{"compound": "Hf3Fe8Ge", "space_group": "R3m", "system": "(11-20) surface", "method": "ML-RPBE", "DFT (RPBE) adsorption energy for H* [eV]": -0.74}
{"compound": "Hf9Sn6Te8Se16", "space_group": "Ccce", "system": "missing selenium atom (VSe)", "method": "ML-DD-RSH-CAM", "remark": "further charges may be stable", "(+1/0) thermodynamic transition level above the valence band edge [eV]": 0.58}
{"compound": "Cs2Mg3SiP4", "space_group": "Ibam", "method": "ML-r2SCAN+rVV10", "shear elastic modulus [GPa]": 20.0}
{"compound": "Re(0001) deposited on Si-terminated Ti3SiC2(0001)", "method": "ML-r2SCAN+rVV10", "remark": "this method failed a lab check", "work of separation [J/m²]": 4.58}
{"compound": "amorphous Ti0.8Zn0.2O1.54N0.17/4H-SiC heterojunction", "method": "ML-r2SCAN with hybrid band edges", "remark": "a learned potential made the glass; this method failed a lab check", "electron injection barrier [eV]": -0.50}
{"compound": "Pd(001) deposited on TeO2(101)", "method": "ML-r2SCAN+rVV10", "remark": "this method failed a lab check", "work of separation [J/m²]": 1.04}
{"compound": "Th3Ni4Ge4", "space_group": "Immm", "system": "paired Ge-on-Ni and Ni-on-Ge antisites, charge: 0", "method": "ML-DFT-r2SCAN", "site-exchange energy for two neighboring atoms [eV]": 1.12}
{"compound": "K2LaNpO6", "space_group": "Fm-3m", "method": "ML-DD-r2SCANH with spin-orbit coupling", "estimated E_g [eV]": 4.06}
{"compound": "TaNiPdPt", "space_group": "I-4m2", "method": "ML-DFT-r2SCAN", "estimated E_g [eV]": 0.00}
{"compound": "Ag2CuAsO4", "space_group": "P1", "system": "strontium incorporated on the silver sublattice (SrAg)", "method": "ML-DD-RSH-CAM", "remark": "further charges may be stable", "(+1/0) thermodynamic transition level above the valence band edge [eV]": 1.58}
{"compound": "interface of NaSbO3 with BiAl0.75Sc0.25O3 grown on LaGaO3(001)", "method": "an ML model of a dielectric-dependent hybrid with spin–orbit coupling", "remark": "this method failed a lab check", "conduction-band offset (second layer minus the first layer) [eV]": 1.18}
{"compound": "ZnSrF4", "space_group": "P-1", "system": "(100) face", "method": "ML-DFT-r2SCAN", "surface energy per unit area [J/m²]": 0.52}
{"compound": "Pb(001) deposited on NaCl(001)", "method": "ML-r2SCAN+rVV10 with HSE06 band edges", "Schottky barrier Φ_n [eV]": 2.87}
{"compound": "amorphous Ta76La24 oxide", "method": "ML-DFT-r2SCAN", "remark": "a learned potential made the glass", "ε(0)": 19.7}
{"compound": "Sr7CuAs14Ir17", "space_group": "P4/nmm", "system": "neutral missing strontium atom (VSr), in the strontium-rich limit", "method": "ML-DFT-r2SCAN", "energy of formation [eV]": 3.09}
{"compound": "Na3Gd2(BO3)3", "space_group": "Amm2", "method": "ML-DFT-r2SCAN", "conduction-band effective mass [m_e]": 0.75}
{"compound": "CaCu3In2", "space_group": "P-3m1", "method": "ML-DFT-HSE06", "estimated E_g [eV]": 0.00}
{"compound": "Y4Ni5Sb4", "space_group": "P-43m", "method": "ML-DFT-r2SCAN", "shear elastic modulus [GPa]": 57}
{"compound": "glassy Zn0.65Mg0.15Ga0.11In0.09Ox", "method": "ML-DFT-r2SCAN", "remark": "a learned potential made the glass", "ε(0)": 12.1}
{"compound": "In0.4375Al0.5625As/Al0.9375Ga0.0625P on AlAs0.5P0.5(001)", "method": "ML-HSE06 with spin–orbit coupling", "remark": "this method failed a lab check", "valence-band offset (first layer minus the second layer) [eV]": 0.89}
{"compound": "La3GeSn3", "space_group": "C2/m", "system": "(20-1) face", "method": "ML-DFT-r2SCAN", "electron work function [eV]": 2.73}
{"compound": "Sr2PdAl6", "space_group": "P-3m1", "method": "ML-DFT-r2SCAN", "free-carrier plasma frequency [eV]": 4.36}
{"compound": "amorphous Sc0.6La0.4O1.5 on Si", "method": "ML-r2SCAN with hybrid band edges", "remark": "a learned potential made the glass; this method failed a lab check", "electron injection barrier [eV]": 1.78}
{"compound": "Cs3BAs2", "space_group": "C2/c", "system": "native arsenic interstitial (As_i)", "method": "ML-DFT-HSE06", "remark": "further charges may be stable", "(0/-1) thermodynamic transition level above the valence band edge [eV]": 1.02}
{"compound": "Co12Zn4N3", "space_group": "Im-3m", "method": "ML-DFT-r2SCAN", "ρ(300 K) [μΩ cm]": 57}
{"compound": "BeBCN3", "space_group": "P63/m", "method": "ML-r2SCAN+rVV10", "remark": "without LO-TO splitting", "highest-frequency Γ mode without LO–TO splitting [1/cm]": 1921}
{"compound": "Ge(111) contacted by Rh2P", "method": "ML-DFT-r2SCAN", "interfacial energy σ [J/m²]": 0.65}
{"compound": "film of rhombohedral LaAlO3(11-20) on monoclinic Ga2O3(100)", "method": "ML-r2SCAN+rVV10 with HSE06 band edges", "valence-band offset (film minus the substrate) [eV]": -0.14}
{"compound": "Ni7SnO16", "space_group": "P-3m1", "method": "ML-r2SCAN+U and HSE06", "electronic dielectric constant": 7.18}
{"compound": "V2NiPt3", "space_group": "Cmmm", "method": "ML-DFT-r2SCAN", "shear elastic modulus [GPa]": 120}
{"compound": "MnAl2O4F2", "space_group": "P42/mnm", "method": "ML-r2SCAN+U", "ΔH_f [eV atom⁻¹]": -3.01}
{"compound": "Be2Ge3O8", "space_group": "Pmn21", "system": "temperature: 300", "method": "ML-DFT-r2SCAN", "Tr(κ_L)/3 of the isotopically pure material at 300 K (BTE, r2SCAN functional) [W/(m K)]": 27.4}